| formula | method | interface energy [J/m²] |
|---|---|---|
| NbB/Ge (100) | ML-r2SCAN meta-GGA | 1.64 |
| CaAu5/ZnS (110) | ML-r2SCAN meta-GGA | -0.01 |
| Ti/4H-SiC (000-1) | ML-r2SCAN meta-GGA | -1.45 |
| LaGa2/AlGaN2 (0001) | ML-r2SCAN meta-GGA | 1.18 |
| Ni3B on ZnO(0001) | ML-r2SCAN meta-GGA | 1.80 |
| HfPt3 on 3C-SiC(001) | ML-r2SCAN meta-GGA | 1.38 |
| Mo3Si/α-Ga2O3 (0001) | ML-r2SCAN meta-GGA | 0.66 |
| Hf5Si3 on O-terminated diamond(110) | ML-r2SCAN meta-GGA | -3.43 |